Estimates, from a fitted model

Each compound, then its ML-estimated volume per atom [Å³/atom]
BC4S4N2Br2F4 | 18.19
CaSm2PtO5 (P4/mbm) | 13.55
Zn2SO3F2 | 12.35
Na2CoClO3 | 14.50
Pr2VFeH6 | 10.94
KPt5 | 18.09
MnB2Pb4S6F4 (Cmce) | 19.29
ScZn3 | 16.45